Estimated by a model fitted to DFT

Hf3Si2(100) on CaMg2N2(10-11) by ML-estimated r2SCAN+rVV10 (remark: this method failed a lab check: work of separation) => work of separation (WoS) 2.3 J/m²
W2B(101) on Ti(10-10) by ML-estimated r2SCAN+rVV10 => work of separation (WoS) 5.6 J/m²
tetragonal GeO2(100) on Ba3TiS5(001) by ML-estimated r2SCAN+rVV10 => work of separation (WoS) 0.9 J/m²
Na(110) on TlBiTe2(10-14) by ML-estimated r2SCAN+rVV10 (remark: this method failed a lab check: work of separation) => work of separation (WoS) 0.9 J/m²
Pt3Si(11-1) on ZnSe(110) by ML-estimated r2SCAN+rVV10 (remark: this method failed a lab check: work of separation) => work of separation (WoS) 1.2 J/m²
CoSb3(110) on ZnTe(110) by ML-estimated r2SCAN+rVV10 => work of separation (WoS) 0.9 J/m²
Fm-3m NiSi2(110) on P-31m Ta2N(10-10) by ML-estimated r2SCAN+rVV10 => work of separation (WoS) 3 J/m²
InN(10-10) on BAs(110) by ML-estimated r2SCAN+rVV10 => work of separation (WoS) 1.5 J/m²
Dy(10-10) on NaCl(100) by ML-estimated r2SCAN+rVV10 (remark: this method failed a lab check: work of separation) => work of separation (WoS) 0.4 J/m²
tetragonal MoO2(101) on FeP2(001) by ML-estimated r2SCAN+rVV10 (remark: this method failed a lab check: work of separation) => work of separation (WoS) 2.6 J/m²
AgMg(110)–PdCoO2(01−11) interface by ML-estimated r2SCAN+rVV10 (remark: this method has passed no lab check, and failed one on pairs that react) => interfacial cleavage energy 2.6 J/m²
LaCuO3(11-20) on ZrPtGe(101) by ML-estimated r2SCAN+rVV10 => work of separation (WoS) 3.9 J/m²
RuO2(100) on Ga2Se3(010) by ML-estimated r2SCAN+rVV10 (remark: this method failed a lab check: work of separation) => work of separation (WoS) 0.7 J/m²
Th(110) on NiSi(111) by ML-estimated r2SCAN+rVV10 => work of separation (WoS) 3.4 J/m²
Fm-3m Co2MnGa(110) on Fm-3m Ag(111) by ML-estimated r2SCAN+rVV10 => work of separation (WoS) 2.6 J/m²
P63/mmc Ta4AlC3(0001) on P63/mmc WB2(0001) by ML-estimated r2SCAN+rVV10 => work of separation (WoS) 6.6 J/m²
MoGe2(101) on Ni(100) by ML-estimated r2SCAN+rVV10 => work of separation (WoS) 3.9 J/m²
P6/mmm MgB2(10-10) on C2/m AlNbO4(001) by ML-estimated r2SCAN+rVV10 (remark: this method failed a lab check: work of separation) => work of separation (WoS) 1.6 J/m²
Ge(111) on K2PtCl4(100) by ML-estimated r2SCAN+rVV10 => work of separation (WoS) 0.3 J/m²
Im-3m Mo(100) on P42/mnm MgF2(100) by ML-estimated r2SCAN+rVV10 (remark: this method failed a lab check: work of separation) => work of separation (WoS) 0.8 J/m²
monoclinic MoO2(10-1) on NaHF2(11-20) by ML-estimated r2SCAN+rVV10 (remark: this method failed a lab check: work of separation) => work of separation (WoS) 0.7 J/m²
NbAs(001) on LaPt2(100) by ML-estimated r2SCAN+rVV10 => work of separation (WoS) 3.3 J/m²
ThN(111) on SrS(100) by ML-estimated r2SCAN+rVV10 (remark: this method failed a lab check: work of separation) => work of separation (WoS) 0.7 J/m²
CrSb(10-10) on Ta2C(01-11) by ML-estimated r2SCAN+rVV10 => work of separation (WoS) 2.8 J/m²
La4Ti3O12(10-14) on SnO(001) by ML-estimated r2SCAN+rVV10 => work of separation (WoS) 0.4 J/m²
Na(110) on PtSn2(111) by ML-estimated r2SCAN+rVV10 => work of separation (WoS) 1.2 J/m²
Pd7Se2(001) on La2GeI2(0001) by ML-estimated r2SCAN+rVV10 (remark: this method failed a lab check: work of separation) => work of separation (WoS) 0.5 J/m²
AlTi4N3(0001) on V(110) by ML-estimated r2SCAN+rVV10 => work of separation (WoS) 5 J/m²
AgMg(110)–N-ended Ti3AlN(111) interface by ML-estimated r2SCAN+rVV10 (remark: this method has passed no lab check, and failed one on pairs that react) => interfacial cleavage energy 2.2 J/m²
R-3c LaCuO3(11-20) on Fd-3m Si(110) by ML-estimated r2SCAN+rVV10 (remark: this method failed a lab check: work of separation) => work of separation (WoS) 4.5 J/m²
WC(10-10) on CdSnAs2(110) by ML-estimated r2SCAN+rVV10 (remark: this method failed a lab check: work of separation) => work of separation (WoS) 1.7 J/m²
P4/mmm BaNb4O6(001) on I4/mmm BaO2(110) by ML-estimated r2SCAN+rVV10 (remark: this method failed a lab check: work of separation) => work of separation (WoS) 1.6 J/m²